Calculated results with some random noise added

| Formula | Space group | Case | Method | Remark | Result |
|---|---|---|---|---|---|
| HfO2 | Pca21 | Ta_Hf-Y_Hf pair | approximate HSE06 | some electrons of Ta_Hf–Y_Hf(-3) may be the host's own | binding energy for Ta_Hf(-2) + Y_Hf(-1) → Ta_Hf–Y_Hf(-3) -0.17 eV |
| garnet Y3Al5O12 | - | Cl atom at an interstitial site, q = +1 | approximate r2SCAN | - | kinetic barrier to long-range diffusion (in all three dimensions) 1.43 eV |
| wurtzite AlN | P63mc | Hf on Al's site next to O on N's site | approximate HSE06 | - | complex binding energy for total charge +2 -0.43 eV |
| zinc-blende ZnSe | F-43m | nearest-neighbor pair of a vacancy on the Se site and a V_Se vacancy | approximate HSE06 | - | transition level above valence band (+4/+2) 0.34 eV |